| compound | symmetry | system | theory | remark | result |
|---|---|---|---|---|---|
| Ge<sub>2</sub>Si<sub>5</sub>As | P-3m1, #164 | B substituting for Si | ML-r2SCAN with HSE06 band edges | further charges may be stable | transition level above valence band (0/-1) 0.05 eV |
| Al<sub>2</sub>TiCN<sub>2</sub>(01-11) | P-3m1, #164 | - | ML-r²SCAN | - | surface energy 1.67 J/m² |
| PtGe2 on AlGaN2(0001) | - | - | ML-r²SCAN | - | interface energy 1.38 J/m² |
| OsRu gate electrode on a-HfO<sub>2</sub>, with 4.5 O/nm² at the interface | - | - | ML-r²SCAN | a learned potential made the glass | unrelaxed work of separation 2.15 J/m² |
| CaY<sub>4</sub>Bi<sub>5</sub> | I4/m, #87 | - | ML-r²SCAN | - | formation energy -1.10 eV per atom |
| Zn<sub>3</sub>Ag<sub>4</sub>In | P4/mmm, #123 | - | ML-r²SCAN | - | formation energy -0.01 eV per atom |
| CdCr<sub>2</sub>O<sub>6</sub>F<sub>2</sub> | P-3, #147 | - | ML-r2SCAN+rVV10 | - | hole mass 4.4 m_e |
| scandium dodecaboride deposited on 3C-SiC(110) | - | - | ML-r2SCAN with HSE06 band edges | this method failed a lab check | electron barrier 0.66 eV |
| C<sub>26</sub>H<sub>18</sub>Cl<sub>2</sub>P<sub>2</sub>Co | P-1, #2 | - | ML-r2SCAN+rVV10 | - | electron effective mass 8.4 electron masses |
| Sb(0001) on Ti2N(111) (anti-rutile structure) | - | - | ML-r2SCAN+rVV10 | this method failed a lab check | work of separation 1.31 J/m² |
| C<sub>20</sub>H<sub>15</sub>OPS<sub>2</sub>(010) | P-1, #2 | from the bulk band edges | ML-r²SCAN | - | ionization energy 5.07 eV |
| TiMn on amorphous HfSiO4 | - | - | ML-r²SCAN | a learned potential made the glass | unrelaxed work of separation 2.50 J/m² |
| amorphous ZnO–In<sub>2</sub>O<sub>3</sub>–Ga<sub>2</sub>O<sub>3</sub>–Al<sub>2</sub>O<sub>3</sub> (71 mol% ZnO, 16.1 mol% In<sub>2</sub>O<sub>3</sub>, 9.7 mol% Ga<sub>2</sub>O<sub>3</sub>, 3.2 mol% Al<sub>2</sub>O<sub>3</sub>) | - | - | ML-r2SCAN+rVV10 | a learned potential made the glass | density 5.77 g/cm³ |
| SiAg6Hg3Ge2Se6S6 | C2/m | - | ML-r²SCAN | - | estimated band gap 0.70 eV |
| K2Y2USe6 | C2/m | - | ML-r2SCAN+rVV10 | - | hole mass 12.0 m_e |
| C<sub>2</sub>H<sub>10</sub>GeCl<sub>3</sub>O<sub>3</sub> | P-1, #2 | - | ML-r2SCAN+rVV10 | - | shear modulus 6.1 GPa |
| Mg2Ir3Si | P63/mmc | - | ML-r²SCAN | - | shear modulus 73 GPa |
| amorphous Fe60Mg37P3 oxynitride with 37% N | - | - | ML-r2SCAN with HSE06's shift | a learned potential made the glass; this method failed a lab check | estimated Tauc gap 3.24 eV |
| amorphous Se<sub>67</sub>Te<sub>21</sub>In<sub>7</sub>Sn<sub>5</sub> | - | - | ML-r2SCAN+rVV10 | a learned potential made the glass | formation energy -0.06 eV/atom |
| BaHf0.25Sn0.75O3/BaSnO3 on LaInO3(001) | - | - | an ML model of a dielectric-dependent hybrid + SOC | this method failed a lab check | hole barrier from the first layer into the second -0.03 eV |
| SrCuAs | P6<sub>3</sub>/mmc, #194 | - | ML-r2SCAN+rVV10 | - | shear modulus 48.3 GPa |
| YMoB3 | P21/m | (001) surface | ML-r²SCAN | - | surface energy 2.33 J/m² |
| amorphous Y<sub>2</sub>O<sub>3</sub>–HfO<sub>2</sub>–Bi<sub>2</sub>O<sub>3</sub>–Al<sub>2</sub>O<sub>3</sub> (32.1 mol% Y<sub>2</sub>O<sub>3</sub>, 57.1 mol% HfO<sub>2</sub>, 5.7 mol% Bi<sub>2</sub>O<sub>3</sub>, 5 mol% Al<sub>2</sub>O<sub>3</sub>) | - | - | ML-r2SCAN with HSE06's shift | a learned potential made the glass; this method failed a lab check | estimated Tauc gap 4.54 eV |
| CrCu<sub>2</sub>VO<sub>6</sub> | C2/c, #15 | - | ML-r2SCAN+U | - | hole mass 6.5 m_e |